Rough figures, taken from calculations and perturbed at random

Crystal & Symmetry & System & Functional & Remark & Result \\
\hline
rutile TiO2 & - & diffusion of the C_O-V_O complex, q=0 & approximate DFT-r2SCAN & The test that the top is a first-order saddle didn't settle & energy barrier for three-dimensional migration 2.06 eV \\
W & Im-3m & Pd migration by the vacancy mechanism, bcc, on W's site, paired with a vacancy of W & approximate DFT-r2SCAN & - & energy barrier for three-dimensional migration 2.22 eV \\
Si2N2O & Cmc21 & Mo migration by the interstitial mechanism, orthorhombic, charge +2, unpaired electrons: 4 & approximate DFT-HSE06 & - & migration energy barrier along the [0 0 1] direction 0.04 eV \\
diamond-cubic C & - & migration of the cobalt interstitial, q=0, unpaired electrons: 1 & approximate DFT-HSE06 & - & energy barrier for three-dimensional migration 0.3 eV \\
Ag & - & diffusion of the Ru_Ag-V_Ag complex & approximate DFT-r2SCAN & - & energy barrier for three-dimensional migration 0.58 eV \\
rhombohedral YOF & - & migration of the silver interstitial, q=+1 & approximate DFT-r2SCAN & - & energy barrier for three-dimensional migration 2.86 eV \\
bixbyite In2O3 & - & migration of the cobalt interstitial, q=+3 & approximate DFT-r2SCAN & At the highest saddle the closed shell isn't the lowest electronic state; If the spin changes on the way, to 2 unpaired electrons, the barrier in r2SCAN in the smaller cell could be as low as 1.27 eV; If the spin changes on the way, to 4 unpaired electrons, the barrier in r2SCAN could be as low as 1.04 eV; If the spin changes on the way, to 4 unpaired electrons, the barrier in HSE06 could be as low as 0.83 eV & energy barrier for three-dimensional migration 1.45 eV \\
θ-Al2O3 & - & migration of the palladium interstitial, q=+2 & approximate DFT-HSE06 & - & migration energy barrier along the [0 1 0] direction 1.19 eV \\
LiTaO3 & R3c & Zr migration by the interstitial mechanism, rhombohedral, charge +4 & approximate DFT-r2SCAN & The r2SCAN search in the smaller supercell gave a path whose top lies 0.2 eV above this path's highest saddle in that same cell; In r2SCAN the search met a form with two or more host atoms on other elements' sites, 1.7 eV under the path's top & energy barrier for three-dimensional migration 4.41 eV \\
Ge & - & migration of the fluorine interstitial, q=-1 & approximate DFT-r2SCAN & - & energy barrier for three-dimensional migration 0.31 eV \\
monoclinic ZrO2 & - & migration of the iron interstitial, q=+3, unpaired electrons: 3 & approximate DFT-HSE06 & If the spin changes on the way, to 5 unpaired electrons, the barrier in r2SCAN could be as low as 2.87 eV; If the spin changes on the way, to 5 unpaired electrons, the barrier in HSE06 could be as low as 2.59 eV & migration energy barrier along the [1 0 1] direction 2.78 eV \\
GaP & - & diffusion of the Ti_Ga-V_Ga complex, q=-2 & approximate DFT-r2SCAN & - & energy barrier for three-dimensional migration 2.08 eV \\
bixbyite Y2O3 & - & migration of the tin interstitial, q=0 & approximate DFT-r2SCAN & The lowest form's or the saddle's largest moves, in the smaller cell and then in HSE06, add up to over 0.8 Å, so HSE06's value is less sure & energy barrier for three-dimensional migration 1.3 eV \\
zincblende BAs & - & diffusion of the La_B-V_B complex, q=-3 & approximate DFT-r2SCAN & - & energy barrier for three-dimensional migration 3.4 eV \\
HfSiO4 & I41/amd & S migration by the vacancy mechanism, zircon-type, on O's site, paired with a vacancy of O, charge 0 & approximate DFT-HSE06 & At the highest saddle the closed shell isn't the lowest electronic state & energy barrier for three-dimensional migration 4.37 eV \\
rutile SnO2 & - & migration of the tungsten interstitial, q=+3, unpaired electrons: 1 & approximate DFT-r2SCAN & r2SCAN's barrier changed by +0.36 eV from the smaller supercell to the larger, so it may not be converged in the cell's size; In r2SCAN, at the lowest form, a mostly filled level lies 0.40 eV above the host's conduction edge, so with that method's gap the defect may not hold this charge there & (0 0 1) in-plane migration barrier 1.13 eV \\
Nb & - & diffusion of the Zn_Nb-V_Nb complex & approximate DFT-r2SCAN & - & energy barrier for three-dimensional migration 1.16 eV \\
β-Si3N4 & - & migration of the zinc interstitial, q=0 & approximate DFT-HSE06 & - & migration energy barrier along the [0 0 1] direction 0.3 eV \\
AlAs & - & migration of the titanium interstitial, q=+1, unpaired electrons: 3 & approximate DFT-r2SCAN & - & energy barrier for three-dimensional migration 2.09 eV \\
SiC & F-43m & Zr migration by the interstitial mechanism, 3C, charge +2 & approximate DFT-HSE06 & If the spin changes on the way, to 2 unpaired electrons, the barrier in r2SCAN could be as low as 1.84 eV & energy barrier for three-dimensional migration 2.09 eV \\
ZnSe & F-43m & N migration by the vacancy mechanism, zinc-blende, on Se's site, paired with a vacancy of Se, charge +1 & approximate DFT-r2SCAN & - & energy barrier for three-dimensional migration 2.75 eV \\
ordered zincblende InGaAs2 & - & migration of the palladium interstitial, q=0 & approximate DFT-r2SCAN & - & (0 0 1) in-plane migration barrier 0.44 eV \\
WS2 & P63/mmc & Al migration by the interstitial mechanism, bulk 2H, charge +1 & approximate DFT-r2SCAN & r2SCAN's barrier changed by -0.12 eV from the smaller supercell to the larger, so it may not be converged in the cell's size & (0 0 1) in-plane migration barrier 1.15 eV \\
α-quartz GeO2 & - & migration of the nickel interstitial, q=+1, unpaired electrons: 1 & approximate DFT-HSE06 & - & migration energy barrier along the [0 0 1] direction 0.17 eV \\